Estimates, from a fitted model

Columns: ML-estimated Young's modulus [GPa]; ML-estimated indentation hardness [HV]; ML-estimated volume per atom [Å³]; ML-estimated thermal conductivity [W/(m K)]
Nb0.66Ta0.33V0.009Fe0.001Hf: 90 356 20.1 14.2
Zr3Ni5Ge2: 210 876 14.59 8.2
ScBr3: 26 95 30.5 1.70
Ga4VFe2Ce5: 80 495 21.8 1.28
GdMg3Si3As7: 77 500 22.9 3.09
Ba0.42Ni4Sb6.96Sn5.04: 110 508 22.8 17.8
Gd3Sb: 74 208 29.5 3.70
Fe3.43Ge0.57N0.86: 190 703 10.91 6.9